Estimates, from a fitted model

# ML-estimated point of fusion [kelvins]; ML-estimated Debye characteristic temperature [kelvin]
Sm26Ru8Ge9 1300 208
SeWBr4 520 117
Cs1.15Ba0.85 500 58.2
BrCl3O 220 136
Cd3O6Tl2 1300 261
ScTl3 1000 133
Te2N 600 161
NiSbIr2 1700 265
RbCaBr3 970 161
SbTeF 720 161
BaMg2F6 1300 412
K2Mo3Se3O16 900 287
CdTeWO6 (P-42_1m, No. 113) 1100 279
Nb5P 2100 359
EuSi4 1200 389
Cd2Pb (Fm-3m) 470 124